compound  space group  functional  result
Nb2Pd2Rh  P4/mbm  ML-r²SCAN  Young's modulus (Y) 203 GPa
YZr3Co3Sn  Cm  ML-r²SCAN  predicted band gap with SOC 0.00 eV
Ba9Na2HfP6S27  C2/m  ML-r²SCAN  phonon cutoff frequency 615 cm-1
BaHfGeO5  C2/c  ML-r²SCAN  conduction-band Fröhlich electron–phonon coupling constant 2.44
Mn7V4Pd12Pt3  P21/c  ML-r²SCAN  μ0M 0.048 T
Sc8Tc2Se3S3  Pmm2  ML-r²SCAN  imaginary part of the dielectric constant at a wavelength of 633 nm 12.7
La2GaSn3  Imm2  ML-r²SCAN  interband contribution to ε2 at 1.25 eV 28.6
NiIn3Sn  C2/m  ML-r²SCAN  rms Fermi velocity ⟨v_F²⟩^(1/2) 8.2 ×10⁵ m/s
Hf6CaGa2  P-62m  ML-r²SCAN  interband contribution to ε2 at 1.5 eV 23.7
MgHgPtO4  Imma  ML-r²SCAN  predicted Eg^dir (with SOC) 1.20 eV
Ga4Fe6Bi5O10  P63mc  ML-r²SCAN  interband contribution to ε2 at 5 eV 4.94
La5Bi3Mo6Ru3  P4/mmm  ML-r²SCAN  interband contribution to ε2 at 2 eV 24.7